Provenance: each value below was estimated by a machine-learned model emulating the named method, and none was calculated or measured. Some random noise has been added.

If estimated HSE is used for the Se<sub>O</sub>–Pt<sub>Mg</sub> center in MgO, the resulting binding energy (positive if they attract) (between neutral defects) is 1.07 eV.
Estimated r²SCAN impurity-modified work of separation for the Ba(110)/TiC(110) interface with sulfur at a dose of 7.6e14 cm^-2 (remark: not checked against measurements): 0.6 J m⁻².
The table lists the estimated r²SCAN work of adhesion (energy per area to part the interface into relaxed surfaces, leaving the impurity where the energy is lower) for the interface between Au(001) and TaN-terminated Ta2N(10-11) containing aluminum at 9.9 atoms per nm² (remark: not checked against measurements) as 2.1 J m⁻².
The predicted binding energy of the complex (neutral pair from neutral constituents, > 0 is attractive) for a pair made of Re on a lattice site and Cd on a lattice site in Si-I, using estimated HSE, is 0.3 eV.
For the bulk-to-interface transfer energy (dopant energy at the best interface site minus that in the semiconductor) of an interface between Ag3Sn and Ge(001) containing substitutional silicon on the Ge site (remark: an idealized interface), estimated r²SCAN yields 0.00 eV.
With exchange and correlation described by estimated HSE, the binding energy (positive if they attract) (between neutral defects) for a Cl_O-P_O pair in monoclinic O2Zr (P2_1/c) is 2.5 eV.
Our estimated HSE estimate of the binding energy (positive if bound) for neutral defects for a gold atom occupying a silicon lattice site neighboring a zirconium monovacancy (Au_Si–V_Zr) in zircon-type ZrSiO4 is about 3.30 eV.
In the estimated r²SCAN description of the Te_Si substitutional defect at the junction of ReSi and SiGe(001) (remark: an idealized interface), the energy of segregation (dopant at the optimal interface site minus dopant in the semiconductor) is -2.41 eV.
Result for S substituting for Si complexed with a Zn interstitial defect (S(Si)–Znᵢ) in zinc-blende SiGe (long-range-ordered alloy), estimated HSE level, Eb (neutral defects, isolated defects minus complex): 2.0 eV.
For a film of Ni(111) on ZrSiO4(101) with 3.4 chlorine atoms per square nanometre at the interface (remark: this method failed a lab check: a work of adhesion's change between two substrates), we find the estimated r²SCAN+rVV10 work of separation (relaxed separated slabs minus the joined interface, per unit area, with the impurity on its preferred side) to be 0.37 J m⁻².
We report the estimated HSE binding energy Eb for neutral defects (positive if bound) for Pt on Zn's site next to Y on Zn's site in wurtzite ZnO (P63mc) as 1.4 eV.
For one carbon atom in an interstitial position at the boundary between SiGe(001) and a film of YGa6 (relaxed from COD 1523759) (remark: an idealized interface), the dopant segregation energy (positive if the dopant prefers the semiconductor interior to every interface site) at the estimated r²SCAN level of theory is -2.6 eV.
Q: What is the estimated HSE pair stabilization energy (energy saved by combining two neutral defects into a neutral complex) for 1L MoS2 with the arsenic-on-Mo substitution sitting right next to the tungsten adatom? A: 3.1 eV.
The work of separation (relaxed separated slabs minus the joined interface, per unit area, with the impurity on its preferred side) for Co(0001) on TiC(110) with 1/3 ML of boron between them (remark: this method has passed no lab check, and failed one on pairs that react), according to estimated r²SCAN+rVV10, is 4.09 J m⁻².
Estimated HSE | interstitial Al next to interstitial Hf in zinc-blende InP (F-43m) | binding energy (positive if they attract) (between neutral defects) | 0.7 eV
The estimated r²SCAN+rVV10 number for the work of separation after relaxation of Pt(111)/YF3(010) with a sheet density of 9.9e14 oxygen atoms per cm² between film and substrate (remark: this method failed a lab check: a work of adhesion's change between two substrates) is 0.4 J m⁻².
System: the RuAl(110)/Y-terminated YB2(11-21) boundary decorated with a sheet density of 5.6e14 sulfur atoms per cm² (remark: this method has passed no lab check, and failed one on pairs that react); functional: estimated r²SCAN+rVV10; relaxed separation energy per unit area: 1.7 J m⁻².
[estimated HSE] The complex binding energy (neutral defects, positive if bound) for a vacancy of Ge next to Cr on Ge's site in zinc-blende SiGe (F-43m, an ordered alloy) is 2.05 eV.
